Estimated by a model fitted to DFT

hexagonal Ti2AlC(0001) deposited on α-CdP2(100) / ML-predicted r2SCAN+rVV10 (remark: this method failed a lab check: work of separation) / work of separation (WoS): 2.56 J m⁻²
hexagonal cobalt(0001) deposited on trigonal MgAl2C2(10-11) / ML-predicted r2SCAN+rVV10 (remark: this method failed a lab check: work of separation) / work of separation (WoS): 1.61 J m⁻²
β-Ta2N(10-10) deposited on cubic yttrium monoselenide (100) / ML-predicted r2SCAN+rVV10 / work of separation (WoS): 1.81 J m⁻²
C49 zirconium disilicide (010) deposited on orthorhombic Sr2In2O5(100) / ML-predicted r2SCAN+rVV10 (remark: this method failed a lab check: work of separation) / work of separation (WoS): 3.38 J m⁻²
cubic scandium monosulfide (100) deposited on fcc copper(110) / ML-predicted r2SCAN+rVV10 / work of separation (WoS): 1.95 J m⁻²
hexagonal tantalum diboride (10-11) deposited on half-Heusler yttrium platinum antimonide (110) / ML-predicted r2SCAN+rVV10 (remark: this method failed a lab check: work of separation) / work of separation (WoS): 1.94 J m⁻²
rhombohedral nickel carbide (10-14) deposited on γ-AgI(110) / ML-predicted r2SCAN+rVV10 (remark: this method failed a lab check: work of separation) / work of separation (WoS): 1.74 J m⁻²
Fm-3m NiSi2(111) on I41md NbAs(101) / ML-predicted r2SCAN+rVV10 / work of separation (WoS): 2.41 J m⁻²
orthorhombic yttrium monosilicide (111) deposited on cubic strontium titanate (100) / ML-predicted r2SCAN+rVV10 (remark: this method failed a lab check: work of separation) / work of separation (WoS): 1.39 J m⁻²
P63/mmc Tm(10-11) on Pm-3m FeCo(110) / ML-predicted r2SCAN+rVV10 / work of separation (WoS): 3.6 J m⁻²
I4/mcm Nb5Si3(110) on I4/mcm Mo5Si3(110) / ML-predicted r2SCAN+rVV10 / work of separation (WoS): 5.68 J m⁻²
fluorite-type nickel disilicide (110) deposited on tetragonal Cu2HgGeS4(001) / ML-predicted r2SCAN+rVV10 (remark: this method failed a lab check: work of separation) / work of separation (WoS): 0.77 J m⁻²
tetragonal molybdenum disilicide (110) deposited on orthorhombic dimolybdenum carbide (010) / ML-predicted r2SCAN+rVV10 / work of separation (WoS): 4.42 J m⁻²
cubic scandium trialuminide (110) deposited on orthorhombic Ru5Si3(110) / ML-predicted r2SCAN+rVV10 / work of separation (WoS): 4.3 J m⁻²
Pnnm CrB4(001) on P6/mmm CoSn(20-21) / ML-predicted r2SCAN+rVV10 / work of separation (WoS): 3.19 J m⁻²
P63/mcm Zr5Al3C(10-11) on P63/mcm Hf5Ge3(10-11) / ML-predicted r2SCAN+rVV10 / work of separation (WoS): 3.92 J m⁻²
hexagonal magnesium(10-11) deposited on cubic hafnium nitride (100) / ML-predicted r2SCAN+rVV10 / work of separation (WoS): 1.31 J m⁻²
orthorhombic V2MoO8(010) deposited on rhombohedral thallium bismuth sulfide (10-14) / ML-predicted r2SCAN+rVV10 / work of separation (WoS): 0.65 J m⁻²
tetragonal Hf5Te4(110) deposited on rhombohedral LaCuO3(10-14) / ML-predicted r2SCAN+rVV10 / work of separation (WoS): 3.34 J m⁻²
tetragonal praseodymium oxychloride (001) deposited on tetragonal barium titanate (110) / ML-predicted r2SCAN+rVV10 / work of separation (WoS): 0.77 J m⁻²
fcc silver(100) deposited on α-SnWO4(010) / ML-predicted r2SCAN+rVV10 (remark: this method failed a lab check: work of separation) / work of separation (WoS): 0.68 J m⁻²
monoclinic zirconium tritelluride (001) deposited on cubic CoGa(110) / ML-predicted r2SCAN+rVV10 / work of separation (WoS): 1.43 J m⁻²
cubic Ba3SnO(110) deposited on hexagonal tantalum diboride (10-11) / ML-predicted r2SCAN+rVV10 / work of separation (WoS): 1.13 J m⁻²
cubic cobalt monosilicide (100) deposited on A15 Nb3Te(110) / ML-predicted r2SCAN+rVV10 / work of separation (WoS): 4.64 J m⁻²